# Neural-network predictions for known or invented materials

- K2NaAs (P63/mmc): ML-r2SCAN+rVV10 electron mass (in the ab plane) 0.154 m_e
- ScFe2BiS6 (R3): ML-DFT-r2SCAN electron mass (in the ab plane) 2.82 m_e
- Ti6Zn3F14 (P3): ML-DFT-r2SCAN electron mass (in the ab plane) 2.86 m_e
- RbBe2(TlO3)F2 (R32): ML-DFT-r2SCAN electron mass (in the ab plane) 0.57 m_e
- TlMnSbF6 (P312): ML-r2SCAN+U electron mass (in the ab plane) 0.88 m_e
- LiH3F4 (R-3c): ML-DFT-r2SCAN electron mass (in the ab plane) 0.66 m_e
- SrMg2As2 (P-3m1): ML-r2SCAN+rVV10 electron mass (in the ab plane) 0.279 m_e
- Ga4GeSb2Te (I-42m): ML-r2SCAN+rVV10 electron mass (in the ab plane) 0.055 m_e
- Li2CaPuO6 (R-3): ML-DFT-r2SCAN electron mass (in the ab plane) 18.9 m_e
- ScCoO2 (R-3m): ML-r2SCAN+U electron mass (in the ab plane) 0.90 m_e
- Ca2Zn2In2SeS6 (R3c): ML-r2SCAN+rVV10 electron mass (in the ab plane) 0.237 m_e
- TeO3 (P4/ncc): ML-DFT-r2SCAN electron mass (in the ab plane) 0.43 m_e
- BaPbHg2F8 (I-4m2): ML-DFT-r2SCAN electron mass (in the ab plane) 1.17 m_e
- MgTiO3 (P63/mmc): ML-DFT-r2SCAN electron mass (in the ab plane) 1.21 m_e
- KTlPdF6 (P312): ML-DFT-r2SCAN electron mass (in the ab plane) 1.41 m_e
- Ba2GeV2O8 (R-3m): ML-DFT-r2SCAN electron mass (in the ab plane) 3.4 m_e
- Ca2YAgAsBr5 (P-3m1): ML-r2SCAN+rVV10 electron mass (in the ab plane) 0.47 m_e
- Fr3NaS2O8 (P-3m1): ML-DFT-r2SCAN electron mass (in the ab plane) 0.42 m_e
- Tl2NbF6 (P-3m1): ML-DFT-r2SCAN electron mass (in the ab plane) 10.2 m_e
- La2HCuS2Se2 (P-4m2): ML-DFT-r2SCAN electron mass (in the ab plane) 0.52 m_e
- AuAlTeO6 (P42nm): ML-DFT-r2SCAN electron mass (in the ab plane) 1.33 m_e
- Sr2YNiO6 (I4/m): ML-r2SCAN+U electron mass (in the ab plane) 1.49 m_e
- KCaUTi7O17 (I4mm): ML-r2SCAN+U electron mass (in the ab plane) 4.2 m_e
- LaHfSbO6 (P312): ML-DFT-r2SCAN electron mass (in the ab plane) 0.59 m_e
- Cs2CoAg3F12 (R-3): ML-DFT-r2SCAN electron mass (in the ab plane) 6.3 m_e
- Ba7Zr(BO3)6 (R-3): ML-DFT-r2SCAN electron mass (in the ab plane) 4.8 m_e
- KVWO6 (P-31c): ML-DFT-r2SCAN electron mass (in the ab plane) 2.15 m_e
- SrHfSe3 (R-3): ML-DFT-r2SCAN electron mass (in the ab plane) 1.42 m_e
- La4Hf3O12 (R-3): ML-DFT-r2SCAN electron mass (in the ab plane) 4.5 m_e
- KTl2LuF6 (R-3m): ML-DFT-r2SCAN electron mass (in the ab plane) 0.62 m_e
- AgGaTe2O8 (P-3m1): ML-DFT-r2SCAN electron mass (in the ab plane) 0.33 m_e
- NASICON-type AgTi2(PO4)3: ML-DFT-r2SCAN electron mass (in the ab plane) 13.5 m_e